Machine-learning estimates, not calculations

formula  symmetry  case  theory  remark  result
C  Fd-3m  Cu_i–H_i center  ML-estimated HSE06  -  pair binding energy for Cu_i[0] + H_i[0] ⇌ (Cu_i-H_i)[0] (energy released on pairing) 2.52 eV
wurtzite AlN  P6_3mc  In_Al–S_N center  ML-estimated HSE06  -  pair binding energy for Fermi energy at mid-gap (energy released on pairing) -0.08 eV
β-N4Si3  P6_3/m  As_N–Si_N center  ML-predicted HSE06  shallow levels aren't counted  (2−/3−) charge transition level above the VBM 5.68 eV
diamond cubic Si  -  Bi_Si–Pd_Si center  ML-estimated HSE06  shallow levels aren't counted  (+/0) charge transition level below the CBM 0.64 eV
bromellite (BeO)  -  Ge_Be–V_Be center  ML-predicted HSE06  -  pair binding energy for neutral pair from neutral constituents (energy released on pairing) 9.06 eV
HfO2  Pca2_1  N_O–Sn_Hf center  surrogate HSE06  shallow levels aren't counted  (2+/+) charge transition level above the VBM 1.75 eV
zinc blende Si0.5Ge0.5  -  Ga_Si–Sc_Si center, an ordered alloy  ML-estimated HSE06  -  pair binding energy for Ga_Si[−] + Sc_Si[−] + h⁺ ⇌ (Ga_Si-Sc_Si)[−] (energy released on pairing) -0.07 eV
2H-MoS2  P6_3/mmc  As_Mo–Zr_Mo center  ML-estimated HSE06  -  pair binding energy for neutral pair from neutral constituents (energy released on pairing) 0.99 eV
zincite (OZn)  -  N_O–Te_O center  ML-HSE06  -  pair binding energy for N_O[+] + Te_O[+] ⇌ (N_O-Te_O)[2+] (energy released on pairing) 1.35 eV
baddeleyite (O2Zr)  -  Sr_Zr–Ta_Zr center  ML-HSE06  -  pair binding energy for Sr_Zr[0] + Ta_Zr[+] ⇌ (Sr_Zr-Ta_Zr)[+] (energy released on pairing) 0.13 eV
zinc-blende InP  F-43m  I on P's site next to Zr on In's site  estimated HSE06  -  pair binding energy for I_P[0] + Zr_In[+] ⇌ (I_P-Zr_In)[+] (energy released on pairing) 0.21 eV
α-Ge  -  Sn_Ge–Ti_Ge center  ML-HSE06  -  pair binding energy for Sn_Ge[0] + Ti_Ge[0] ⇌ (Sn_Ge-Ti_Ge)[0] (energy released on pairing) 0.03 eV
β-Ga2O3  C2/m  F_i–Ga_i center  estimated HSE06  shallow levels aren't counted  (2+/0) charge transition level above the VBM 4 eV
AsGa  F-43m  Pd_i migration, zinc-blende, charge state 0  estimated r2SCAN  -  migration barrier 0.36 eV
Au  Fm-3m  He_i migration, fcc  ML-estimated r2SCAN  -  migration barrier 0.13 eV
3C-CSi  F-43m  As_Si–Te_C center  ML-predicted HSE06  shallow levels aren't counted  (3+/2+) charge transition level above the VBM 1.72 eV
ordered Hf0.5Zr0.5O2  Pc  Be_Zr–Ti_Zr center, an ordered alloy  ML-predicted HSE06  -  pair binding energy for Fermi level at the host's own trapped hole's level (energy released on pairing) 0.24 eV
BN  F-43m  Sb on B's site next to Ti on B's site  ML-HSE06  -  pair binding energy for Fermi energy at mid-gap (energy released on pairing) -0.66 eV
A-type La2O3  -  Ti_La–H_i center  ML-HSE06  -  pair binding energy for Ti_La[+] + H_i[+] ⇌ (Ti_La-H_i)[2+] (energy released on pairing) 0.5 eV
GaSb  F-43m  Si_i migration, zinc-blende, charge state +2  estimated r2SCAN  -  migration barrier 0.95 eV
cubic CaF2  -  Ag_Ca–Nb_Ca center  surrogate HSE06  -  pair binding energy for Ag_Ca[−] + Nb_Ca[2+] ⇌ (Ag_Ca-Nb_Ca)[+] (energy released on pairing) 1 eV
2H-Se2W  P6_3/mmc  Ga_W–O_i center  ML-HSE06  shallow levels aren't counted  (2−/3−) charge transition level above the VBM 1.17 eV
tetragonal rutile O2Sn  -  Li_i–Mn_i center  ML-predicted HSE06  -  pair binding energy for neutral pair from neutral constituents (energy released on pairing) 0.26 eV
wurtzite GaN  -  F_N–Sb_Ga center  estimated HSE06  -  pair binding energy for F_N[0] + Sb_Ga[2+] + 2 e⁻ ⇌ (F_N-Sb_Ga)[0] (energy released on pairing) 1.75 eV
CuAu-type In0.5Ga0.5As  -  Ca_In–V_As center, an ordered alloy  surrogate HSE06  -  pair binding energy for neutral pair from neutral constituents (energy released on pairing) 1.31 eV
bixbyite In2O3  Ia-3  Cl_O–Ge_In center  ML-HSE06  -  pair binding energy for Fermi level at the host's own trapped hole's level (energy released on pairing) -0.34 eV
zinc blende GaP  -  In_Ga–O_i center  estimated HSE06  -  pair binding energy for In_Ga[0] + O_i[0] ⇌ (In_Ga-O_i)[0] (energy released on pairing) -0.04 eV
tetragonal O3SrTi  -  As_Sr–Cl_O center  ML-estimated HSE06  shallow levels aren't counted  (2+/0) charge transition level above the VBM 2.69 eV
sinoite (N2OSi2)  -  Si_O–Te_N center  estimated HSE06  -  pair binding energy for neutral pair from neutral constituents (energy released on pairing) 3.54 eV
2H-WS2  P63/mmc  C on W's site next to Y on W's site  ML-HSE06  -  pair binding energy for neutral pair from neutral constituents (energy released on pairing) 1.43 eV
α-quartz O2Si  -  As_Si–K_i center  ML-predicted HSE06  -  pair binding energy for As_Si[−] + K_i[−] ⇌ (As_Si-K_i)[2−] (energy released on pairing) 0.68 eV
theta-Al2O3  C2/m  As on O's site next to Ti on Al's site  ML-estimated HSE06  shallow levels aren't counted  (−/2−) charge transition level above the VBM 6.29 eV